Nb9In3Bi2O22 (Amm2) by ML-HSE06 hybrid DFT -> estimated band gap 0.4 eV
PrB$_6$(111) contact to Ba$_3$MgNb$_2$O$_9$(11$\bar{2}$0) by ML-r2SCAN+rVV10 with HSE06 band edges (remark: this method failed a lab check; 4f levels left out) -> E$_c$ − E$_F$ at the interface 0.3 eV
MgHTe (C2/m) by ML-r2SCAN meta-GGA -> static dielectric constant 7
a-ZrO$_2$ with a Sr$_3$In overlayer by ML-r2SCAN meta-GGA (remark: a learned potential made the glass; this method failed a lab check) -> effective metal work function 3.5 eV
a-Te$_{0.54}$Se$_{0.32}$Ag$_{0.14}$ by ML-r2SCAN+rVV10 (remark: a learned potential made the glass) -> mass density (ρ) 6.0 g/cm³
BaRh2In (R-3m) by ML-r2SCAN meta-GGA -> enthalpy of formation -0.4 eV per atom
Al$_{0.3125}$Ga$_{0.6875}$As$_{0.75}$P$_{0.25}$/Ga$_{0.5}$Al$_{0.5}$P heterojunction, coherently strained to (001)-oriented GaAs by ML-HSE06 + SOC (remark: this method failed a lab check) -> VBO (first layer − the second layer) 0.3 eV
CrRhO3 (Pnma) by ML-GW (G₀W₀@r2SCAN) -> estimated band gap 1.8 eV